Machine-learning estimates, not calculations

Sc<sub>5</sub>Ge<sub>3</sub>(0001) on a Pm(0001) substrate by ML-predicted r2SCAN+rVV10 → W<sub>sep</sub> 2.36 J m-2
HgF<sub>2</sub>(110) on a Si<sub>3</sub>Ge(112) [diamond structure (110)] substrate by ML-predicted r2SCAN+rVV10 → W<sub>sep</sub> 3.36 J m-2
Ag(100) on a RuGa<sub>2</sub>(111) substrate by ML-predicted r2SCAN+rVV10 (remark: this method failed a lab check: work of separation) → W<sub>sep</sub> 2.13 J m-2
MoN(10-11) on a PdGe(011) substrate by ML-predicted r2SCAN+rVV10 → W<sub>sep</sub> 2.26 J m-2
PtCoO<sub>2</sub>(0001) on an InGaN<sub>2</sub>(100) [wurtzite (11-20)] substrate by ML-predicted r2SCAN+rVV10 (remark: this method failed a lab check: work of separation) → W<sub>sep</sub> 3.56 J m-2
MoN(11-20) on a GdTaO<sub>4</sub>(001) substrate by ML-predicted r2SCAN+rVV10 (remark: this method failed a lab check: work of separation) → W<sub>sep</sub> 2.66 J m-2
Fm-3m CoSi2(111) on R-3c TeO3(0001) by ML-predicted r2SCAN+rVV10 (remark: this method failed a lab check: work of separation) → W<sub>sep</sub> 4.5 J m-2
Pt(111) on a LiI(110) substrate by ML-predicted r2SCAN+rVV10 (remark: this method failed a lab check: work of separation) → W<sub>sep</sub> 0.94 J m-2
Ru(10-10) on a Ta<sub>4</sub>N<sub>5</sub>(100) substrate by ML-predicted r2SCAN+rVV10 → W<sub>sep</sub> 3.79 J m-2
I4/m Ba2CaWO6(110) on I-42d AgGaS2(101) by ML-predicted r2SCAN+rVV10 → W<sub>sep</sub> 1.08 J m-2
TiSi<sub>2</sub>(021) (Cmcm) on a KBr(110) substrate by ML-predicted r2SCAN+rVV10 (remark: this method failed a lab check: work of separation) → W<sub>sep</sub> 0.3 J m-2
tetragonal YSi<sub>2</sub>(103) on a Ge(110) substrate by ML-predicted r2SCAN+rVV10 (remark: this method failed a lab check: work of separation) → W<sub>sep</sub> 1.54 J m-2
TiAlN<sub>2</sub>(001) [rock salt (100)] on a SrZn<sub>2</sub>P<sub>2</sub>(0001) substrate by ML-predicted r2SCAN+rVV10 (remark: this method failed a lab check: work of separation) → W<sub>sep</sub> 1.26 J m-2
SrRuO<sub>3</sub>(010) on a BaTe(100) substrate by ML-predicted r2SCAN+rVV10 (remark: this method failed a lab check: work of separation) → W<sub>sep</sub> 0.99 J m-2
Pnma Ru2Si(001) on Fm-3m Ir(100) by ML-predicted r2SCAN+rVV10 → W<sub>sep</sub> 5.15 J m-2
SrNbO<sub>3</sub>(100) on a SiGe(110) substrate by ML-predicted r2SCAN+rVV10 (remark: this method failed a lab check: work of separation) → W<sub>sep</sub> 1.94 J m-2